Output of a DFT surrogate (not calculations)

[ML-r2SCAN+rVV10] amorphous NbTeS (atomic ratio Nb:Te:S = 7:28:65) (remark: a learned potential made the glass): dens. = 3.58 g cm⁻³
[ML-r2SCAN+rVV10] amorphous Te69Ta31 oxide (remark: a learned potential made the glass): dens. = 6.17 g cm⁻³
[ML-DFT-r2SCAN] TiP glass (atomic ratio Ti:P = 87:13) (remark: a learned potential made the glass): dens. = 4.58 g cm⁻³
[ML-DFT-r2SCAN] FeWSi glass (atomic ratio Fe:W:Si = 57:15:28) (remark: a learned potential made the glass): dens. = 8.98 g cm⁻³
[ML-r2SCAN+rVV10] amorphous Lu16As64Te20 (remark: a learned potential made the glass): dens. = 6.12 g cm⁻³
[ML-r2SCAN+rVV10] amorphous GeTeSeS (atomic ratio Ge:Te:Se:S = 28:22:29:21) (remark: a learned potential made the glass): dens. = 4.15 g cm⁻³
[ML-r2SCAN+rVV10] amorphous Zr16.9Hf14.2Al2.7O66.2 (remark: a learned potential made the glass): dens. = 7.07 g cm⁻³
[ML-r2SCAN+rVV10] amorphous W57Ag43 oxide (remark: a learned potential made the glass): dens. = 7.14 g cm⁻³